Properties predicted by machine learning for known or invented materials (not calculations).

ML-r2SCAN predicts that Zr$_3$TiAs$_2$O$_{13}$ (space group No. 5) has an effective mass of electrons of 4.2 m₀. ML-r2SCAN+rVV10 predicts that Si(SO$_4$)$_2$·2H$_2$O (space group No. 14) has an effective mass of electrons of 0.58 m₀. ML-r2SCAN gives LiAl$_3$O$_4$I$_2$ (space group No. 38) an effective mass of electrons of 0.47 m₀. ML-r2SCAN+rVV10 gives Rb$_2$Ba$_2$S$_3$ (space group No. 12) an effective mass of electrons of 0.52 m₀. ML-r2SCAN predicts that Li$_6$Zn$_3$(BO$_3$)$_4$ (space group No. 2) has an effective mass of electrons of 0.60 m₀. ML-r2SCAN gives Ag2PtF6 (space group P-31m) an effective mass of electrons of 2.04 m₀. ML-r2SCAN+rVV10 predicts that Be$_2$ZnSi$_3$Ag$_6$Se$_{12}$ (space group No. 121) has an effective mass of electrons of 0.179 m₀. ML-r2SCAN gives Cr$_2$Cu$_4$GeAsHO$_{13}$ (space group No. 12) an effective mass of electrons of 8.7 m₀. ML-r2SCAN+U predicts that Ca3Mo2Si4O14 (space group C2/c) has an effective mass of electrons of 0.61 m₀. ML-r2SCAN gives Lu$_2$WO$_6$ (space group No. 15) an effective mass of electrons of 7.0 m₀. ML-r2SCAN predicts that RbTl3CdO10 (space group I4/mmm) has an effective mass of electrons of 0.49 m₀. ML-r2SCAN+rVV10 gives AcHCl2 (space group P-3) an effective mass of electrons of 1.16 m₀.